Estimates, from a fitted model

# ML-estimated refraction index; ML-estimated band gap [electron-volts]; ML-estimated highest zone-center phonon frequency [cm⁻¹]; ML-estimated Debye temperature θ_D [K]
K2SrGeO4 1.67, 4.78, 758, 340
TlYTe2 3.21, 1.03, 150, 170
K5(PO4)S 1.59, 3.96, 971, 270
SrSn(BiO3)2 2.28, 2.81, 646, 320
LiYSe2O6 1.79, 5.11, 870, 330
RbIn(SiO3)2 1.67, 5.14, 1065, 470
K3MnSiPO7 [P2_1/m, No. 11] 1.59, 4.77, 1154, 400
Na3NbZn2O6 [C2/m, No. 12] 1.94, 3.73, 675, 460
CsLa4CaCl9N2 1.91, 4.26, 487, 220
Cs8GeN2F6 1.68, 2.41, 586, 140
Sb0.78Bi0.22TeI 4.12, 0.81, 177, 140
Pb0.621Zn0.3Sn0.0711Co0.0079F2 1.76, 4.70, 479, 240
Ba5Zr3F22 1.53, 8.13, 565, 290
Zr0.82Y0.18S1.926 2.99, 1.67, 367, 290
K2HgF4 1.46, 4.63, 387, 210
LiCaAl2.85Ge0.15N4 2.15, 4.12, 858, 730